# ML estimates for real and hypothetical materials (not simulated directly)

ML-HSE06 + SOC run on SiGe (90.625% Ge)/SiGe (78.125% Ge), pseudomorphic on Si(001) (remark: this method failed a lab check) finished: valence band offset of Si0.09375Ge0.90625 with respect to Si0.21875Ge0.78125 = 0.14 eV
ML-HSE06 + SOC run on AlGaN (56.25% Al)/InAlN (37.5% In), pseudomorphic on ZnO(0001) (remark: this method failed a lab check) finished: valence band offset of Al0.5625Ga0.4375N with respect to In0.375Al0.625N = -0.24 eV
ML-HSE06 + SOC run on Al0.75Ga0.25As0.75Sb0.25/GeSn (12.5% Sn), pseudomorphic on GaAs(001) (remark: this method failed a lab check) finished: valence band offset of Al0.75Ga0.25As0.75Sb0.25 with respect to Ge0.875Sn0.125 = -0.86 eV
ML-HSE06 + SOC run on MgSTe (50% Te)/InGaAs (68.75% In), pseudomorphic on InP(110) (remark: this method failed a lab check) finished: valence band offset of MgS0.5Te0.5 with respect to In0.6875Ga0.3125As = -0.99 eV
ML-HSE06 + SOC run on CdTe/Cd0.6875Mg0.3125Se0.125Te0.875, pseudomorphic on MgSe0.5Te0.5(001) (remark: this method failed a lab check) finished: valence band offset of CdTe with respect to Cd0.6875Mg0.3125Se0.125Te0.875 = 0.31 eV
ML-HSE06 + SOC run on InGaAs (75% In)/InAsP (31.25% P), pseudomorphic on InP(001) (remark: this method failed a lab check) finished: valence band offset of In0.75Ga0.25As with respect to InAs0.6875P0.3125 = 0.08 eV
ML-HSE06 + SOC run on Zn0.4375Cd0.5625Se/AlAs0.1875Sb0.8125 on Si(001) (remark: this method failed a lab check) finished: valence band offset of Zn0.4375Cd0.5625Se with respect to AlAs0.1875Sb0.8125 = -1.37 eV
ML-HSE06 + SOC run on In0.4375Al0.25Ga0.3125As0.4375Sb0.5625/GaSb, pseudomorphic on Zn0.4375Mg0.5625Se(001) (remark: this method failed a lab check) finished: valence band offset of In0.4375Al0.25Ga0.3125As0.4375Sb0.5625 with respect to GaSb = -0.37 eV